Surrogate-model predictions

Formula; Symmetry; Case; Functional; Binding energy of the complex formed via Mg_Hf(0) + Cu_i(+2) → Mg_Hf–Cu_i(+2) [eV]
polar orthorhombic HfO2; Pca21; Mg on the Hf site paired with a Cu interstitial; ML-HSE06; 0.9